{"compound": "Hf9Mn3Zn10Ni3Ag6", "space_group": "No. 82", "method": "ML-r2SCAN meta-GGA", "ε_2^inter(0.5 eV)": 73}
{"compound": "Mg3MnAl4Pd3Rh3", "space_group": "No. 139", "method": "ML-r2SCAN meta-GGA", "ε_2^inter(0.75 eV)": 41.4}